Estimated by a model fitted to DFT

* SiC (F-43m), Mg migration by the interstitial mechanism, 3C, charge 0: ML-predicted r2SCAN meta-GGA migration barrier 1.98 eV
* Al2O3 (C2/m), Ge migration by the interstitial mechanism, θ-phase, charge +2: ML-predicted r2SCAN meta-GGA migration barrier 0.85 eV
* Cu2O (Pn-3m), Pt migration by the interstitial mechanism, cuprite, charge +2: ML-predicted r2SCAN meta-GGA migration barrier 0.82 eV
* GaSb, vacancy-mediated germanium diffusion on the gallium sublattice, q=0: ML-estimated HSE06 hybrid DFT migration barrier 1.72 eV
* wurtzite BeO, interstitial indium diffusion, q=+1: surrogate HSE06 hybrid DFT migration barrier 1.23 eV
* CdTe, vacancy-mediated oxygen diffusion on the tellurium sublattice, q=+2: ML-estimated r2SCAN meta-GGA migration barrier 1.25 eV
* monoclinic HfO₂, vacancy-mediated selenium diffusion on the oxygen sublattice, q=-2: ML-predicted r2SCAN meta-GGA migration barrier 3.52 eV
* AlN, vacancy-mediated chlorine diffusion on the nitrogen sublattice, q=+3: ML-r2SCAN meta-GGA migration barrier 4.56 eV
* Si2N2O (Cmc21), Cr migration by the interstitial mechanism, orthorhombic, charge +3: estimated r2SCAN meta-GGA migration barrier 0.72 eV
* ordered zinc-blende In₀.₅Ga₀.₅As, interstitial silicon diffusion, q=+4: ML-estimated r2SCAN meta-GGA migration barrier 1.42 eV
* garnet Al₅O₁₂Y₃, interstitial tungsten diffusion, q=+1: ML-estimated r2SCAN meta-GGA migration barrier 1.22 eV
* Si (Fd-3m), Zn migration by the vacancy mechanism, diamond-cubic, on Si's site, paired with a vacancy of Si, charge +2: ML-estimated r2SCAN meta-GGA migration barrier 1.21 eV